Estimated by a model fitted to DFT

Crystal & Theory & Remark & W_sep [J/m²] \\
\hline
P4/mbm Ta3B2(100) on Pnma Ca2Ge(001) & estimated r²SCAN+rVV10 & this method failed a lab check: work of separation & 2.12 \\
hexagonal CuScO2 (11-20) covered by hexagonal MoN (10-10) & estimated r²SCAN+rVV10 & this method failed a lab check: work of separation & 1.58 \\
P4/nmm ZrS(001) on Pcca BiGaO3(100) & estimated r²SCAN+rVV10 & this method failed a lab check: work of separation & 1.08 \\
Pt(111) on ZrO2(110) (polar orthorhombic hafnia structure) & estimated r²SCAN+rVV10 & this method failed a lab check: a work of adhesion's change between two substrates & 1.65 \\
hexagonal LiPd (10-10) covered by cubic PdGa (110) & estimated r²SCAN+rVV10 & - & 3.13 \\
Fm-3m Ir2P(111) on Fm-3m Ag(111) & estimated r²SCAN+rVV10 & - & 2.5 \\
hexagonal Ta2AlC (0001) covered by cubic PrMg (100) & estimated r²SCAN+rVV10 & - & 3.01 \\
cubic YNiSb (100) covered by rhombohedral TlBiTe2 (10-14) & estimated r²SCAN+rVV10 & - & 1.59 \\